Approximate values: calculated results with some random noise added.

This section concerns substitutional S on the N site at the In0.25Ga0.75N/GaN(0001) interface (impurity sheet density 0.95×10¹⁴ cm⁻²), whose segregation energy from bulk In0.25Ga0.75N in approximate r2SCAN is -0.23 eV.
We report the approximate r2SCAN segregation energy from bulk GaN for interfacial Cd occupying Al or Ga lattice sites in the Al0.25Ga0.75N/GaN(0001) heterostructure (impurity sheet density 2.85×10¹⁴ cm⁻²) as 0.01 eV.
The segregation energy from bulk Si0.75Ge0.25 obtained with approximate HSE06 for Li in an interfacial interstitial site of the Si-on-Si0.75Ge0.25(001) heterostructure (impurity sheet density 1.66×10¹⁴ cm⁻²) (remark: the alloy is an ordered stand-in) is about 0.05 eV.
We report the approximate r2SCAN interfacial segregation energy (Si bulk reference) for Sn substituting for Si at the interface between GaP and the Si(001) substrate (impurity sheet density 1.69×10¹⁴ cm⁻²) as -0.11 eV.
For Li in an interfacial interstitial site of the Si0.5Ge0.5/Si(001) heterostructure (impurity sheet density 0.84×10¹⁴ cm⁻²) (remark: the alloy is an ordered stand-in), approximate r2SCAN gives the segregation energy from bulk Si0.5Ge0.5 as about -0.02 eV.
Question: For sulfur occupying germanium or silicon sites at the interface of silicon grown on (001)-oriented Si0.75Ge0.25 (impurity sheet density 1.66×10¹⁴ cm⁻²) (remark: the alloy is an ordered stand-in), what is the interfacial segregation energy (Si bulk reference) in approximate r2SCAN? Answer: about -0.06 eV.
Modelling H as an interstitial at the interface of Al0.5Ga0.5As on GaAs(001) (1.56×10¹⁴ per cm²) with approximate r2SCAN, one finds that the segregation energy from bulk Al0.5Ga0.5As is 0.06 eV.
The approximate r2SCAN segregation energy from bulk GaAs for substitutional Te on the As site at the In0.25Ga0.75As/GaAs(001) interface (impurity sheet density 0.78×10¹⁴ cm⁻²) is about -0.08 eV.
Turning to Cu as an interstitial at the interface of In0.25Ga0.75N on GaN(0001) (0.95×10¹⁴ per cm²), the approximate r2SCAN segregation energy from bulk In0.25Ga0.75N amounts to about -0.01 eV.
In this work, the interfacial segregation energy (Ge bulk reference) for Sn substituting for Ge at the interface between GaAs and the Ge(001) substrate (impurity sheet density 0.78×10¹⁴ cm⁻²) at the approximate r2SCAN level is -0.19 eV.
For a system consisting of F in an interfacial interstitial site of the Si0.75Ge0.25/Si(110) heterostructure (impurity sheet density 0.6×10¹⁴ cm⁻²) (remark: the alloy is an ordered stand-in), the approximate r2SCAN interfacial segregation energy (Si bulk reference) is about -0.12 eV.
In this work, the segregation energy from bulk GaAs for C in place of As at the interface of Al0.25Ga0.75As on GaAs(001) (0.78×10¹⁴ per cm²) at the approximate r2SCAN level is -0.08 eV.
The segregation energy from bulk Al0.5Ga0.5As for S in place of As at the interface of Al0.5Ga0.5As on GaAs(001) (1.56×10¹⁴ per cm²), according to approximate r2SCAN, is 0.01 eV.
Turning to Pb in place of Ge or Si at the interface of Si0.75Ge0.25 on Si(110) (1.19×10¹⁴ per cm²) (remark: the alloy is an ordered stand-in), the approximate HSE06 interfacial segregation energy (Si bulk reference) amounts to about -0.04 eV.
For substitutional S on the As site at the In0.25Ga0.75As/GaAs(001) interface (impurity sheet density 1.56×10¹⁴ cm⁻²), the segregation energy from bulk In0.25Ga0.75As expected from approximate r2SCAN is 0.1 eV.
Property: segregation energy from bulk Si0.75Ge0.25; system: C substituting for Ge or Si at the Si0.75Ge0.25/Si(110) heterointerface (impurity sheet density 1.19×10¹⁴ cm⁻²) (remark: the alloy is an ordered stand-in); approximate HSE06 value: -0.04 eV.
